Estimates, from a fitted model

# ML-estimated band gap [electronvolts]; ML-estimated Debye temperature [K]
Li0.9Cu0.1EuBi (Pnma): 0.40, 188
V2Se1.7S0.3O9: 2.2, 374
TiTe0.06Se2.94: 0.51, 230
Sb3ClO4: 3.1, 230
GaSi0.2N0.8: 3.3, 585
Rb6Mn3SnBr14: 3.2, 141
ScAgS2: 2.1, 264
K0.95Ag0.05Fe2S3 (Cmcm): 0.75, 237
SbN: 1.4, 305
Cu0.78In0.63Al0.37Se2: 1.4, 225
Sn0.92Ga0.08Se (Pnma): 0.8, 194
MgS0.94Se0.06: 5.1, 522
Pb0.79Ge0.21Se: 0.31, 169
LiLaTe2: 1.8, 195
Li0.77Sc0.9Zr0.23O2: 5.3, 639
Ca6Ba3GaP3N12: 2.9, 433
La3Si5N9O: 4.0, 577
Nd2CuIrO6: 0.54, 359
Cu1.69Zn0.31O: 2.0, 234
Zn0.13Mg0.87Cr2Se4: 1.4, 268
Ti0.2Zr0.8Se2: 0.57, 219
MoRe0.01Se1.99: 1.4, 252
CaAl1.8Cs0.2S4: 4.5, 324
K2NiS2 (Immm): 1.7, 242